README: all listed values are machine-learned estimates of what the stated method would give and should not be cited as calculations or measurements. Some random noise has been added.

Note that the surrogate r2SCAN+rVV10 relaxed work of adhesion for the interface between Rh(111) and Hf-ended SrHfO3(101) (orthorhombic perovskite structure) containing 8.3e14 H atoms per square centimetre (remark: this method failed a lab check: a work of adhesion's change between two substrates) is about 1.06 J/m².
We consider a layer of Cd(0001) on a substrate of HfO2(001) (baddeleyite structure) with 0.80 ML of H sandwiched between them (remark: this method failed a lab check: a work of adhesion's change between two substrates), for which the surrogate r2SCAN+rVV10 relaxed separation energy per unit area is 0.3 J/m2.
Estimated interfacial work of separation (both surfaces relaxed, impurity retained by the one that binds it more strongly) for the Ti(0001)/rock salt-type HfC(001) junction incorporating 3.7e14 S atoms per square centimetre (remark: not checked against measurements) (surrogate r2SCAN): 2.18 J/m2.
In surrogate r2SCAN, the work of separation (relaxed, with the impurity staying on whichever surface gives the lower energy) associated with the Na(110)-on-Sc2O3(110) (bixbyite structure) interface carrying 12.5 atoms/nm² of H (remark: not checked against measurements) is about 0.9 J/m².
In the surrogate r2SCAN+rVV10 description of the Rh(111)/LaAlO3(10-10) (rhombohedral perovskite structure) junction incorporating N at a coverage of 0.46 ML (remark: this method failed a lab check: a work of adhesion's change between two substrates), the relaxed adhesion energy (work per area to split the interface, minimized over which surface keeps the impurity) is about 1.1 J/m2.
Surrogate r2SCAN predicts the work of separation after relaxation for ZrN(110) (rock salt structure) coated with Sn(100), with N at a dose of 9.6e14 cm^-2 at the boundary (remark: not checked against measurements) to be 1.2 J/m².
The surrogate r2SCAN relaxed film-substrate work of separation for Bi(0001) in contact with Sc-ended aluminium diboride-type ScB2(0001) across an interface containing 4.5e14 atoms/cm² of S (remark: not checked against measurements) is about 0.00 J/m2.
What does surrogate r2SCAN give for the work of separation (relaxed, with the impurity staying on whichever surface gives the lower energy) of the CuPd(110)/bixbyite-type In2O3(110) interface after the addition of 11.0 Mn atoms per square nanometre (remark: not checked against measurements)? about 3.0 J/m².
Within the surrogate r2SCAN+rVV10 approximation, the relaxed adhesion energy (work per area to split the interface, minimized over which surface keeps the impurity) for a film of Nb(110) on Ta2C(01-11) (anti-CdI2 structure) with an amount of C equivalent to 0.92 ML at the interface (remark: this method has passed no lab check, and failed one on pairs that react) takes the value 3.69 J/m².
